{"formula": "single-layer MoSSe (Se side down) in contact with RhTe₂", "xc": "ML-r²SCAN+rVV10 with HSE06 band edges", "remark": "this method failed a lab check", "n-type barrier height [eV]": 1.2}